ML estimates for possibly hypothetical materials (not calculations)

ML-r²SCAN run on largely disordered Mo₃Ca/a-HfO₂ stack, with 7 O/nm² at the interface (remark: a learned potential made the glass) finished: work of separation with slabs frozen at the interface geometry = 3.30 J m⁻²